These calculated values have been blurred a little, so none is exact

1. monoclinic HfO2, complex of a S atom occupying an O site and Sn at a Hf site: approximate HSE06 (remark: a level of S_O–Sn_Hf may be missing) energy lowering upon pairing, S_O(0) + Sn_Hf(-2) → S_O–Sn_Hf(-2) 0.73 eV
2. HfZrO4 (Pc), nearest-neighbor pair of N at an O site and substitutional F on the O sublattice, an ordered alloy: approximate HSE06 (remark: the host may rearrange around F_O–N_O(+6); F_O–N_O(+6) may not be converged; the host may rearrange around N_O(+5); N_O(+5) may not be converged) charge-conserving binding energy for F_O(+1) + N_O(+5) → F_O–N_O(+6) -0.37 eV
3. zinc-blende GaAs (F-43m), Si_Ga-Te_As pair: approximate HSE06 binding energy of the 0 complex 0.09 eV
4. 4H-SiC (P63mc), extra O atom between lattice sites with B substituting for C as its nearest neighbour: approximate HSE06 binding energy for all-neutral constituents 1.62 eV
5. alpha-GaN, boron atom occupying a gallium site paired with a Ga_i interstitial: approximate HSE06 neutral binding energy 3.96 eV